Sr3MgTa [C2/m] by ML-r2SCAN meta-GGA -> bulk modulus 19.9 GPa
Sc8SnSi7O28 [#1] by ML-r2SCAN meta-GGA -> bulk modulus 164 GPa
Li4Fe3GaO8 [R-3m] by ML-r2SCAN meta-GGA -> bulk modulus 136 GPa
V3C2 [C2221] by ML-DFT (PBEsol) -> bulk modulus 277 GPa
Li2VO3 [C2/m] by ML-r2SCAN+U -> bulk modulus 118 GPa
Cu2MgSiTe3S [#8] by ML-r2SCAN+rVV10 -> bulk modulus 60 GPa
Ca3Ga2As4 [#15] by ML-r2SCAN meta-GGA -> bulk modulus 51.4 GPa
Ni3IrGe2 [#194] by ML-r2SCAN meta-GGA -> bulk modulus 211 GPa
CaSc4Zn16InSn16 [#38] by ML-r2SCAN meta-GGA -> bulk modulus 64 GPa
Co3(P2O7)2 [#2] by ML-r2SCAN+U -> bulk modulus 43.3 GPa
AgThPa2O3N3 [#12] by ML-r2SCAN+rVV10 -> bulk modulus 146 GPa
Co2P5O16 [Cc] by ML-r2SCAN+U -> bulk modulus 49.5 GPa
Ba11Sr2Ge12O33 [P4/n] by ML-r2SCAN+rVV10 -> bulk modulus 100 GPa
Cu3SiTe6Pt9 [#166] by ML-r2SCAN meta-GGA -> bulk modulus 108 GPa
GdPt2O4 [#88] by ML-r2SCAN meta-GGA -> bulk modulus 178 GPa
TaBeAs [#129] by ML-r2SCAN+rVV10 -> bulk modulus 155 GPa